- LiNaPbO3 (space group P21/m): ML-DD-r2SCANH with spin-orbit coupling predicted E_gap 3.42 eV
- Sc7Ag7Sn7Te5Pd (space group P4/mmm): ML-r2SCAN E_f -0.60 eV/atom
- amorphous Nd0.6Al0.4O1.5 on 4H-SiC: ML-r2SCAN with hybrid band edges (remark: a learned potential made the glass; this method failed a lab check; 4f levels left out) ΔE_c (insulator relative to the semiconductor) 0.56 eV
- amorphous Al15.4Zr9.1Sc8.3Sr6.7O60.5: ML-r2SCAN+rVV10 (remark: a learned potential made the glass) mass per unit volume 4.08 g/cm3
- crystalline Hf3Nb/Al2O3 interface: ML-r2SCAN (remark: a learned potential made the glass; this method failed a lab check) effective metal work function 3.65 eV
- IrCuPa3Li3 (space group Fm-3m): ML-r2SCAN E_f -0.12 eV/atom
- PdZn2Ti3Mg3 (space group C2/c): ML-r2SCAN bulk elastic modulus 84 GPa
- La2SrTe4 (space group Pnma): ML-r2SCAN+rVV10 (remark: without LO-TO splitting) highest phonon wavenumber at q = 0 (without LO–TO splitting) 160 cm-1
- Na3Cu3O4 (space group P-1): ML-r2SCAN+U shear modulus 32.1 GPa
- AlGaN2(0001) with a VP overlayer: ML-r2SCAN with HSE06 band edges (remark: this method failed a lab check) n-SBH 1.94 eV
- InLi5O4 (space group C222): ML-HSE06 (remark: without LO-TO splitting) highest phonon wavenumber at q = 0 (without LO–TO splitting) 677 cm-1
- AlScO3 (space group Pbcn), (010) surface plane: ML-r2SCAN E_vac − E_VBM 6.57 eV
- amorphous arsenic-antimony-selenium (12 at.% As, 18 at.% Sb and 70 at.% Se): ML-r2SCAN with HSE06's shift (remark: a learned potential made the glass; this method failed a lab check) predicted Tauc band gap 1.32 eV
- InCdYGeS4 (space group I-4), (100) surface plane: ML-r2SCAN surface energy per unit area 0.30 J m-2
- Rb3Ge3PAu2S9 (space group P21): ML-r2SCAN+rVV10 effective mass of holes 2.65 mₑ
- RhRu8 (space group I4/mmm): ML-r2SCAN ħω_p 7.19 eV
- β-(AlxGa1−x)2O3 (x = 0.125)/β-Ga2O3 on a (001) β-Al0.75Ga1.25O3 substrate: an ML model of a dielectric-dependent hybrid + SOC (remark: this method failed a lab check) conduction band offset E_c(second layer) − E_c(first layer) -0.20 eV
- NaSbO3/SrSnO3 on a (001) SrTiO3 substrate: an ML model of a dielectric-dependent hybrid + SOC (remark: this method failed a lab check) valence band offset E_v(first layer) − E_v(second layer) -0.14 eV
- ordered Mg0.8Zn0.2S (space group I4/mcm): ML-r2SCAN+rVV10 directionally averaged lattice thermal conductivity κ_l at 300 K for a monoisotopic composition (Peierls–Boltzmann equation, r2SCAN) 5.1 W/(m·K)
- monolayer HfSe2 on Ni(111): ML-r2SCAN+rVV10 unrelaxed work of adhesion 1.13 J m-2
- InHf5S8 (space group C2/m), (33-1) surface: ML-r2SCAN surface energy per unit area 0.46 J m-2
- crystalline W3MoC4/SiO2 interface: ML-r2SCAN (remark: a learned potential made the glass) unrelaxed W_sep 0.60 J m-2
- amorphous La71Ga29 oxide: ML-r2SCAN with HSE06's shift (remark: a learned potential made the glass; this method failed a lab check) predicted Tauc band gap 4.86 eV
- 1L PtS2/Cd(0001) interface: ML-r2SCAN+rVV10 with HSE06 band edges (remark: this method failed a lab check) n-SBH 0.62 eV
- V3Cs12TeAs2Se17 (space group Cmcm): ML-r2SCAN (remark: without LO-TO splitting) highest phonon wavenumber at q = 0 (without LO–TO splitting) 384 cm-1
- Hg6Zr2Mg9Se12S7 (space group P21/m): ML-r2SCAN+rVV10 E_f -1.11 eV/atom
- YPt3(110)/SnO2(100): ML-r2SCAN+rVV10 with HSE06 band edges (remark: this method failed a lab check) n-SBH -0.20 eV
- amorphous Sn48B28Ni24 oxide: ML-r2SCAN+rVV10 (remark: a learned potential made the glass) mass per unit volume 5.40 g/cm3
- PtRhNiMg (space group Pmmm): ML-r2SCAN bulk elastic modulus 178 GPa
- Mo(110) on Si-ended La2SiO5(010) (X1 oxyorthosilicate structure): ML-r2SCAN+rVV10 with HSE06 band edges n-SBH 1.86 eV
- Ge(110) with a PdGe overlayer: ML-r2SCAN with HSE06 band edges (remark: this method failed a lab check) n-SBH 0.65 eV
- LiSeO3·2H2O (space group P21/c), for T = 300 K: ML-r2SCAN+U phonon thermal conductivity of the isotopically pure crystal 1.58 W/(m·K)